According to ML-r²SCAN, C₁₃H₁₇NO₃S₃ [P1̄] has a r2SCAN band gap without spin-orbit coupling of 2.84 eV.
According to ML-r²SCAN, ZnRh₂O₄ [Pmmn] has a r2SCAN band gap without spin-orbit coupling of 1.31 eV.
At the ML-r²SCAN level, Cd₃B₂₀H₁₈C₆N₁₀Cl₆ [C2/m] shows a r2SCAN band gap without spin-orbit coupling of 3.36 eV.
At the ML-r²SCAN level, In3AlP4 [R3] shows a r2SCAN band gap without spin-orbit coupling of 1.68 eV.
According to ML-r²SCAN, MgBe₇Te₈ [C2] has a r2SCAN band gap without spin-orbit coupling of 2.40 eV.
According to ML-r²SCAN, K₈Mg₇GeSb₈ [P1̄] has a r2SCAN band gap without spin-orbit coupling of 1.32 eV.
According to ML-r²SCAN, PdTiO4 [I41md] has a r2SCAN band gap without spin-orbit coupling of 0.84 eV.
At the ML-r²SCAN level, BaHfP₂ [I4̄2d] shows a r2SCAN band gap without spin-orbit coupling of 1.24 eV.